# Values estimated by a neural network for possibly hypothetical materials (not simulated directly)

Task: estimate the ML-r²SCAN result for Cr10Ba5Se12S8 (space group I4_1md).
Answer: electron effective mass 4.4 m₀

Q: What does ML-r²SCAN give for Cu5Pt8Li2 (space group P2/m)?
A: The compression modulus is 190 GPa.

Task: estimate the ML-r²SCAN result for Co3Nb14Ta22 (space group Cmce).
Answer: shear modulus 55 GPa

Task: estimate the ML-r2SCAN+rVV10 with HSE06 band edges result for titanium ditelluride/monolayer MoSSe (Se side down) (remark: this method failed a lab check).
Answer: n-type Schottky barrier 1.32 eV

Task: estimate the ML-r2SCAN+rVV10 result for melt-quenched amorphous Si0.58K0.33Ti0.09O1.505 (remark: a learned potential made the glass).
Answer: formation energy per atom -2.87 eV/atom

Task: estimate the ML-r²SCAN result for a-ZrO2 covered by largely disordered Nb3Cd (remark: a learned potential made the glass).
Answer: unrelaxed W_sep 2.91 J m-2

Task: estimate the ML-HSE06 with spin–orbit coupling result for the interface of In0.25Ga0.75As0.0625Sb0.9375 with InAsP (P content 50%), pseudomorphic on GaSb(110) (remark: this method failed a lab check).
Answer: conduction-band edge of the second layer above that of the first layer -0.65 eV

Q: What does ML-r²SCAN give for a-Al2O3 covered by crystalline Ta3TlN4 (remark: a learned potential made the glass)?
A: The unrelaxed W_sep is 0.92 J m-2.

Q: What does ML-DD-RSH-CAM give for interstitial H in Mg2Mo3O8 (space group P63mc) (remark: further charges may be stable)?
A: The (0/−1) thermodynamic transition level above the valence band edge is 3.17 eV.

Q: What does ML-r²SCAN give for Ag3ZnO2 (space group P21/m)?
A: The intraband plasma frequency is 2.71 eV.

Task: estimate the ML-r2SCAN with HSE06 band edges result for Hf5Sn3 on AlSb(110) (remark: this method failed a lab check).
Answer: n-type Schottky barrier 0.83 eV

Task: estimate the ML-r²SCAN result for a (116)-oriented CuPdRhNb surface (space group I-4m2).
Answer: surface energy per unit area 2.29 J m-2